Estimated by a model fitted to DFT

tetragonal NbAs (001) deposited on cubic Cr (100)
functional: estimated r2SCAN+rVV10
separation work: 3.7 J/m²

tetragonal Mo5Ge3 (101) deposited on rhombohedral B13C2 (0001)
functional: estimated r2SCAN+rVV10
separation work: 3.9 J/m²

I41/amd BaCu2O2(001) on Fm-3m NaBr(100)
functional: estimated r2SCAN+rVV10
separation work: 0.7 J/m²

cubic NiSi2 (111) deposited on cubic PaIr3 (111)
functional: estimated r2SCAN+rVV10
separation work: 3.6 J/m²

Fm-3m Cu(110) on Pnma NiGe(001)
functional: estimated r2SCAN+rVV10
separation work: 3 J/m²

orthorhombic Nb3B4 (001) deposited on tetragonal Sr2Nb5O9 (001)
functional: estimated r2SCAN+rVV10
separation work: 2.2 J/m²

Pm-3m NdHg(100) on Fm-3m PbSe(110)
functional: estimated r2SCAN+rVV10
remark: this method failed a lab check: work of separation
separation work: 2 J/m²

monoclinic CoGe (001) deposited on orthorhombic OsAs2 (010)
functional: estimated r2SCAN+rVV10
remark: this method failed a lab check: work of separation
separation work: 2.7 J/m²

hexagonal Ti3Se4 (11-20) deposited on cubic Cu (100)
functional: estimated r2SCAN+rVV10
separation work: 1.2 J/m²

Ir(001) on ScN(001) (rock salt structure)
functional: estimated r2SCAN+rVV10
remark: this method failed its lab check
ideal work of separation (W_sep): 2.3 J/m²

hexagonal Ti3Al (0001) deposited on GaSe (0001) (P63/mmc)
functional: estimated r2SCAN+rVV10
remark: this method failed a lab check: work of separation
separation work: 1.2 J/m²

orthorhombic PtGe2 (110) deposited on rhombohedral Bi2Te2S (0001)
functional: estimated r2SCAN+rVV10
remark: this method failed a lab check: work of separation
separation work: 0.3 J/m²

orthorhombic TiSi (001) deposited on orthorhombic Ni2Si (001)
functional: estimated r2SCAN+rVV10
separation work: 3.5 J/m²

P-3m1 Sb2Te(0001) on P-62m CaAgAs(0001)
functional: estimated r2SCAN+rVV10
remark: this method failed a lab check: work of separation
separation work: 0.6 J/m²

P63mc InN(0001)B on Cmcm KCuO2(110)
functional: estimated r2SCAN+rVV10
separation work: 1.1 J/m²

orthorhombic Cs2S3 (010) deposited on SiO2 (110) (I-42d)
functional: estimated r2SCAN+rVV10
separation work: 0.6 J/m²

P21/m Nb2Se3(10-1) on I4/mmm Ba2ZrS4(001)
functional: estimated r2SCAN+rVV10
remark: this method failed a lab check: work of separation
separation work: 0.4 J/m²

P4/mbm Ta3B2(100) on P6/mmm FeSn(0001)
functional: estimated r2SCAN+rVV10
separation work: 4.5 J/m²

cubic ZrIr3 (111) deposited on cubic MgCu2 (111)
functional: estimated r2SCAN+rVV10
separation work: 4 J/m²

tetragonal Hf3Ge2 (100) deposited on hexagonal CdSe (10-10)
functional: estimated r2SCAN+rVV10
remark: this method failed a lab check: work of separation
separation work: 2 J/m²

I4/mcm CuAl2(101) on I4/mcm Ta2B(101)
functional: estimated r2SCAN+rVV10
separation work: 4.6 J/m²

hexagonal Re (10-10) deposited on rhombohedral GaGeTe (0001)
functional: estimated r2SCAN+rVV10
remark: this method failed a lab check: work of separation
separation work: 1.1 J/m²

trigonal CaSb2O6 (10-12) deposited on cubic Ar (100)
functional: estimated r2SCAN+rVV10
separation work: 0.2 J/m²

cubic CoGa (110) deposited on cubic GeTe (111)
functional: estimated r2SCAN+rVV10
remark: this method failed a lab check: work of separation
separation work: 1.5 J/m²